Surrogate-model predictions

alpha-GaN, B substituting for Ga paired with Ti in place of one Ga atom
functional: ML-predicted HSE06
remark: shallow levels aren't counted
ε(+1/0) − E_V: 2.8 eV

θ-Al2O3, C on the Al sublattice paired with the Lu_Al substitutional defect at nearest-neighbour distance
functional: ML-predicted HSE06
remark: shallow levels aren't counted
0/-1 ionization level above the VBM: 4.62 eV

bixbyite Y2O3, Ba replacing an Y atom paired with N at an O site
functional: ML-estimated HSE06
pair binding energy at total charge -1: 0.16 eV

rutile SnO2, single Be interstitial and Sc occupying one Sn site side by side
functional: surrogate HSE06
binding energy of the complex formed via Sc_Sn(-1) + Be_i(+2) → Sc_Sn–Be_i(+1): 1.45 eV

NiSi2, As on the Ni site paired with a Ni vacancy, fluorite-type
functional: ML-r2SCAN
migration barrier: 3.16 eV

C (Fd-3m), Mn_i interstitial beside O in place of one C atom
functional: ML-HSE06
reaction energy gain for O_C(0) + Mn_i(0) → O_C–Mn_i(0): 5.4 eV

LiTaO3 (R3c), interstitially diffusing Br, q = +3, rhombohedral
functional: surrogate HSE06
rate-limiting migration barrier: 1.84 eV

zinc-blende GaSb (F-43m), Se_Sb-Co_i complex
functional: ML-estimated HSE06
remark: shallow levels aren't counted
(+2/0) level measured from the valence band maximum: 0.6 eV

α-quartz SiO2, first-neighbour pair formed by the B-on-Si substitution and As substituting for Si
functional: ML-HSE06
binding energy (positive if they attract) (between neutral defects): 3.99 eV

w-AlN, one Mn atom in an interstitial position adjacent to a single Ta atom replacing Al
functional: ML-estimated HSE06
E_B (neutral): 1.17 eV

wurtzite ZnO (P63mc), C_O-Li_Zn complex
functional: surrogate HSE06
binding energy of the +1 complex: 1.73 eV

fluorite CeO2, Be on Ce's site next to Be on Ce's site
functional: ML-predicted HSE06
remark: shallow levels aren't counted
thermodynamic -2/-4 level above the valence band: 1.78 eV

monoclinic HfO2, nearest-neighbour configuration of a single Re atom replacing Hf and an interstitial O atom
functional: ML-HSE06
remark: shallow levels aren't counted
+3/+1 level, VBM-referenced: 1.52 eV

fluorite CaF2, Be interstitial carrying total charge 0
functional: ML-predicted HSE06
diffusion barrier: 1.03 eV

diamond cubic Si (Fd-3m), Ag in place of one Si atom next to a Na_i interstitial
functional: ML-estimated HSE06
remark: shallow levels aren't counted
ε(-1/-2) above the valence band maximum: 1.14 eV

zinc-blende SiGe, 1NN complex of the B-on-Si substitution with the N interstitial, an ordered alloy
functional: ML-predicted HSE06
binding energy (positive if they attract) (B_Si(-1) + N_i(0) → B_Si–N_i(-1)): 0.44 eV

HfSiO4 (I41/amd), interstitial Cu atoms in charge state 0, zircon-type
functional: surrogate r2SCAN
energy barrier for diffusion (excluding formation): 0.18 eV

rutile GeO2 (P42/mnm), Sn occupying one Ge site and Be at an interstitial site side by side
functional: estimated HSE06
binding energy associated with Sn_Ge(0) + Be_i(+2) → Sn_Ge–Be_i(+2): 0.05 eV

bulk hexagonal BN, Cl substituting for N next to an Y atom occupying a B site
functional: ML-HSE06
binding energy (positive if they attract) (Fermi level at mid-gap): 1.42 eV

MgO (Fm-3m), Ti on Mg's site next to Zn on Mg's site
functional: ML-HSE06
binding energy of the complex formed via Ti_Mg(+2) + Zn_Mg(0) → Ti_Mg–Zn_Mg(+2): 0.2 eV

β-Si3N4, complex of Sr substituting for Si and S on the N sublattice at nearest-neighbour separation
functional: ML-HSE06
pair binding energy (S_N(+1) + Sr_Si(0) → S_N–Sr_Si(+1)): 1.39 eV

SiC, vacancy-mediated Sr_C (V_C partner) carrying total charge +2, 3C
functional: ML-estimated r2SCAN
migration barrier: 5.37 eV

tetragonal ZrO2, B interstitial carrying total charge -1
functional: estimated r2SCAN
migration barrier: 1.6 eV

Hf0.5Zr0.5O2 in hafnia's polar orthorhombic form, with Hf and Zr in alternate (001) planes, first-neighbour pair formed by an interstitial Cr atom and Be at a site normally held by Hf
functional: surrogate HSE06
binding energy (attraction positive) for Be_Hf(-2) + Cr_i(+1) → Be_Hf–Cr_i(-1): 1.63 eV

β-Ga2O3, interstitial Cl next to interstitial Na
functional: ML-HSE06
remark: shallow levels aren't counted
+1/0 charge-state transition energy above the VBM: 3.14 eV

zircon, ZrSiO4, single Si vacancy directly beside one Ga atom in place of a host Zr atom
functional: ML-HSE06
remark: shallow levels aren't counted
0/-1 level relative to the VBM: 1.29 eV

TiN, C_Ti + V_Ti complex, rock-salt
functional: ML-estimated r2SCAN
long-range migration barrier: 3.53 eV

2H-MoS2 (P63/mmc), Nb substituting for Mo beside Ba at a Mo site
functional: surrogate HSE06
binding energy (positive if they attract) (Ba_Mo(-2) + Nb_Mo(-1) → Ba_Mo–Nb_Mo(-3)): -0.8 eV

GaAs, W interstitial carrying total charge 0, zinc-blende
functional: surrogate r2SCAN
migration barrier: 1.24 eV

litharge-type SnO, Li_i-Li_i complex
functional: estimated HSE06
defect-pair binding energy for Li_i(+1) + Li_i(+1) → Li_i–Li_i(+2): -0.03 eV

In0.5Ga0.5As, with In and Ga in alternate (001) planes (the real alloy is mostly random), nearest-neighbor pair of an arsenic vacancy and a W_Ga substitution
functional: ML-estimated HSE06
E_B (neutral): 0.36 eV

orthorhombic Si2N2O, Cu_i [-1]
functional: surrogate HSE06
migration barrier: 0.41 eV